Surrogate-model predictions

crystal	theory	interface separation energy [J m-2]
P6/mmm TaB2(10-11) on P-3m1 Ta2C(10-10)	surrogate r2SCAN+rVV10	4.8